Machine-learning estimates, not calculations

At the estimated r2SCAN+rVV10 level, P-3m1 Ti2O(10-10) on Fm-3m SnTe(110) (remark: this method failed a lab check: work of separation) shows a work of separation of 2.5 J m⁻².

At the estimated r2SCAN+rVV10 level, cubic Nb3Al2C(110) grown on cubic TbZn(110) shows a work of separation of 3.13 J m⁻².

At the estimated r2SCAN+rVV10 level, cubic LaRu2(110) grown on tetragonal Si3Ge(112) [diamond structure (110)] (remark: this method failed a lab check: work of separation) shows a work of separation of 3.61 J m⁻².

At the estimated r2SCAN+rVV10 level, hexagonal YCuO2(10-10) grown on tetragonal Sr3SiO5(100) shows a work of separation of 0.78 J m⁻².

At the estimated r2SCAN+rVV10 level, P63/m Nb3S4(10-10) on R32 Ni3Se2(11-20) shows a work of separation of 2.1 J m⁻².

According to estimated r2SCAN+rVV10, cubic V3Ge(100) grown on tetragonal MoB(001) has a work of separation of 3.96 J m⁻².

At the estimated r2SCAN+rVV10 level, tetragonal MnGa(001) grown on cubic NiSi2(111) shows a work of separation of 3.16 J m⁻².

According to estimated r2SCAN+rVV10, P42/mnm SnO2(101) on Fm-3m Rb2O(111) has a work of separation of 0.79 J m⁻².

At the estimated r2SCAN+rVV10 level, a film of Ir(001) on Al-terminated AlB2(0001) (aluminium diboride type) (remark: this method has passed no lab check, and failed one on pairs that react) shows a work of separation of 6.18 J m⁻².

At the estimated r2SCAN+rVV10 level, cubic NaCl(100) grown on cubic SrS(100) shows a work of separation of 0.31 J m⁻².

According to estimated r2SCAN+rVV10, cubic CoSi(110) grown on monoclinic TaSe3(001) has a work of separation of 0.83 J m⁻².

According to estimated r2SCAN+rVV10, hexagonal Zn(10-10) grown on cubic YPtSb(110) (remark: this method failed a lab check: work of separation) has a work of separation of 1.53 J m⁻².

At the estimated r2SCAN+rVV10 level, Pm-3m FeRh(100) on I4/mmm Bi2O2Te(103) (remark: this method failed a lab check: work of separation) shows a work of separation of 2.18 J m⁻².

According to estimated r2SCAN+rVV10, orthorhombic Ag2BaSnSe4(010) grown on cubic PbS(111) has a work of separation of 0.38 J m⁻².

At the estimated r2SCAN+rVV10 level, Cmcm NiB(010) on Cmme Pb2OClF(010) (remark: this method failed a lab check: work of separation) shows a work of separation of 0.41 J m⁻².

At the estimated r2SCAN+rVV10 level, cubic Co(111) grown on orthorhombic CaCl2(010) (remark: this method failed a lab check: work of separation) shows a work of separation of 0.71 J m⁻².

At the estimated r2SCAN+rVV10 level, cubic YPo(100) grown on cubic TiN(100) shows a work of separation of 0.84 J m⁻².

According to estimated r2SCAN+rVV10, orthorhombic Ag2BaSnS4(001) grown on cubic InSb(110) has a work of separation of 0.34 J m⁻².

At the estimated r2SCAN+rVV10 level, P63/mmc ZrNi3(0001) on Pm-3m HfRu(111) shows a work of separation of 4.16 J m⁻².

According to estimated r2SCAN+rVV10, tetragonal Ta4N5(100) grown on tetragonal TaNi2(001) has a work of separation of 3.38 J m⁻².

According to estimated r2SCAN+rVV10, a film of Ir(001) on Ta-terminated Ta2N(0001) (ε-Fe2N type) (remark: this method has passed no lab check, and failed one on pairs that react) has a work of separation of 7.61 J m⁻².

At the estimated r2SCAN+rVV10 level, tetragonal InGaP2(100) [zincblende (110)] grown on rhombohedral KBiS2(10-14) shows a work of separation of 0.65 J m⁻².

According to estimated r2SCAN+rVV10, P63/mmc Na3Sb(0001) on Pnnm InS(010) has a work of separation of 0.6 J m⁻².

According to estimated r2SCAN+rVV10, Fm-3m Co2MnSi(110) on P4/nmm LaCuOSe(100) (remark: this method failed a lab check: work of separation) has a work of separation of 1.52 J m⁻².

At the estimated r2SCAN+rVV10 level, P4/mmm TaRu(101) on R-3 SbI3(10-11) (remark: this method failed a lab check: work of separation) shows a work of separation of 2.03 J m⁻².

According to estimated r2SCAN+rVV10, orthorhombic MoGe2(100) grown on hexagonal InN(10-10) (remark: this method failed a lab check: work of separation) has a work of separation of 1.97 J m⁻².

At the estimated r2SCAN+rVV10 level, hexagonal CdSe(11-20) grown on cubic SrCl2(110) shows a work of separation of 0.29 J m⁻².

According to estimated r2SCAN+rVV10, tetragonal TiH2(101) grown on 4H SiC(10-10) (remark: this method failed a lab check: work of separation) has a work of separation of 2.59 J m⁻².

According to estimated r2SCAN+rVV10, orthorhombic FeAl6(111) grown on cubic Ni3Si(100) has a work of separation of 4.81 J m⁻².

At the estimated r2SCAN+rVV10 level, tetragonal CuAlS2(110) grown on rhombohedral NaInS2(10-14) shows a work of separation of 0.67 J m⁻².

According to estimated r2SCAN+rVV10, I41/a CaWO4(001) on P4/nmm BiOF(001) has a work of separation of 0.78 J m⁻².

At the estimated r2SCAN+rVV10 level, tetragonal TiAl(110) grown on rhombohedral RbSmSe2(10-14) (remark: this method failed a lab check: work of separation) shows a work of separation of 0.98 J m⁻².